ML-r²SCAN gives Mn2NiZn [F-43m] an estimated energy gap of 0.00 eV.
ML-r²SCAN predicts that Ni12AgPt14Au2 [Imm2] has an estimated energy gap of 0.00 eV.